Estimated by a model fitted to DFT

Q: What does ML-r2SCAN+rVV10 give for TiSi<sub>2</sub>(001) (Cmcm) on a monoclinic Y<sub>2</sub>Si<sub>2</sub>O<sub>7</sub>(010) substrate (remark: this method failed a lab check: work of separation)?
A: The work of separation is 0.9 J/m².

Task: estimate the ML-r2SCAN+rVV10 result for Pm-3m TlBr(100) on Pmc21 InGaN2(100) [wurtzite (11-20)].
Answer: work of separation 0.7 J/m²

Q: What does ML-r2SCAN+rVV10 give for β′-TaRu(110) on an orthorhombic InGaN<sub>2</sub>(010) [wurtzite (10-10)] substrate (remark: this method failed a lab check: work of separation)?
A: The work of separation is 3.5 J/m².

Q: What does ML-r2SCAN+rVV10 give for tetragonal CdZnTe<sub>2</sub>(100) [zincblende (110)] on a cubic InAs(100) substrate?
A: The work of separation is 0.7 J/m².

Task: estimate the ML-r2SCAN+rVV10 result for Pm-3m RbGeI3(110) on F-43m TiNiSn(110).
Answer: work of separation 1.4 J/m²

Q: What does ML-r2SCAN+rVV10 give for bcc Mo(100) on a C15 LuIr<sub>2</sub>(110) substrate?
A: The work of separation is 5.2 J/m².

Q: What does ML-r2SCAN+rVV10 give for Cmc21 Ag5SbS4(110) on I41/amd ThCl4(100)?
A: The work of separation is 0.5 J/m².

Task: estimate the ML-r2SCAN+rVV10 result for TiO<sub>2</sub>(110) (P4<sub>2</sub>/mnm) on a tetragonal Sr<sub>4</sub>P<sub>2</sub>O(110) substrate.
Answer: work of separation 1 J/m²

Q: What does ML-r2SCAN+rVV10 give for orthorhombic V<sub>3</sub>B<sub>4</sub>(112) on an orthorhombic CaBr<sub>2</sub>(100) substrate (remark: this method failed a lab check: work of separation)?
A: The work of separation is 0.7 J/m².

Q: What does ML-r2SCAN+rVV10 give for cubic HfC(100) on a L12 NbRh<sub>3</sub>(110) substrate?
A: The work of separation is 3.2 J/m².

Q: What does ML-r2SCAN+rVV10 give for monoclinic TiO(001) on a tetragonal FePt(101) substrate?
A: The work of separation is 3 J/m².

Q: What does ML-r2SCAN+rVV10 give for brownmillerite-type Ca<sub>2</sub>Al<sub>2</sub>O<sub>5</sub>(010) on an orthorhombic OsP<sub>2</sub>(010) substrate?
A: The work of separation is 1.4 J/m².

Q: What does ML-r2SCAN+rVV10 give for pseudobrookite-type Ta<sub>3</sub>N<sub>5</sub>(110) covered by Nb(110) (remark: this method failed its lab check)?
A: The work of separation is 3 J/m².

Q: What does ML-r2SCAN+rVV10 give for cubic YbHg(110) on a rock-salt SrPo(100) substrate (remark: this method failed a lab check: work of separation)?
A: The work of separation is 0.9 J/m².

Q: What does ML-r2SCAN+rVV10 give for Fm-3m SrS(100) on P-3m1 CaCd2P2(10-11)?
A: The work of separation is 0.7 J/m².

Task: estimate the ML-r2SCAN+rVV10 result for Sc(0001) on B-ended MgB2(0001) (aluminium diboride structure) (remark: this method has passed no lab check, and failed one on pairs that react).
Answer: work of separation 5.9 J/m²

Task: estimate the ML-r2SCAN+rVV10 result for P6/mmm ZrB2(11-20) on P63/mmc C(0001).
Answer: work of separation 0.8 J/m²

Q: What does ML-r2SCAN+rVV10 give for P63/mmc Ti3Al(0001) on I4/mmm HfH2(101)?
A: The work of separation is 3.4 J/m².

Task: estimate the ML-r2SCAN+rVV10 result for bcc Na(111) on a cubic Nb<sub>3</sub>Ge(110) substrate.
Answer: work of separation 1.4 J/m²

Q: What does ML-r2SCAN+rVV10 give for cubic ScAl<sub>3</sub>(100) on a pyrite-type RuTe<sub>2</sub>(100) substrate (remark: this method failed a lab check: work of separation)?
A: The work of separation is 1.5 J/m².

Task: estimate the ML-r2SCAN+rVV10 result for P63/mmc Mo2GaC(0001) on Fm-3m K2Pt(111) (remark: this method failed a lab check: work of separation).
Answer: work of separation 1.9 J/m²

Q: What does ML-r2SCAN+rVV10 give for bcc V(100) on a stannite Ag<sub>2</sub>ZnSnS<sub>4</sub>(001) substrate (remark: this method failed a lab check: work of separation)?
A: The work of separation is 3.7 J/m².

Q: What does ML-r2SCAN+rVV10 give for P-3m1 MgAl2C2(0001) on P63/mmc BN(0001)?
A: The work of separation is 0.3 J/m².

Q: What does ML-r2SCAN+rVV10 give for fcc Pb(110) on a hexagonal Zn(0001) substrate?
A: The work of separation is 0.9 J/m².

Task: estimate the ML-r2SCAN+rVV10 result for cubic ZrRu(111) on a tetragonal Ag<sub>2</sub>BaGeS<sub>4</sub>(100) substrate (remark: this method failed a lab check: work of separation).
Answer: work of separation 2.5 J/m²

Task: estimate the ML-r2SCAN+rVV10 result for tetragonal Cu<sub>2</sub>CdSiTe<sub>4</sub>(103) on a cubic LiBr(100) substrate.
Answer: work of separation 0.2 J/m²

Q: What does ML-r2SCAN+rVV10 give for hexagonal YB<sub>2</sub>(11-20) on a hexagonal Be(10-11) substrate?
A: The work of separation is 2.5 J/m².

Q: What does ML-r2SCAN+rVV10 give for tetragonal Zr<sub>3</sub>Te(100) on a rhombohedral NaHoS<sub>2</sub>(10-14) substrate (remark: this method failed a lab check: work of separation)?
A: The work of separation is 1.3 J/m².

Q: What does ML-r2SCAN+rVV10 give for cubic Ca(100) on a PbFCl-type BaHCl(001) substrate (remark: this method failed a lab check: work of separation)?
A: The work of separation is 0.3 J/m².

Q: What does ML-r2SCAN+rVV10 give for tetragonal W<sub>5</sub>Si<sub>3</sub>(101) on a hexagonal Mg(10-10) substrate?
A: The work of separation is 2.6 J/m².

Q: What does ML-r2SCAN+rVV10 give for orthorhombic HfSi(110) on a Ruddlesden-Popper Ca<sub>3</sub>Ti<sub>2</sub>O<sub>7</sub>(100) substrate (remark: this method failed a lab check: work of separation)?
A: The work of separation is 1.2 J/m².

Q: What does ML-r2SCAN+rVV10 give for tetragonal Sn(110) on a tetragonal Nb<sub>5</sub>Ge<sub>3</sub>(110) substrate?
A: The work of separation is 2.7 J/m².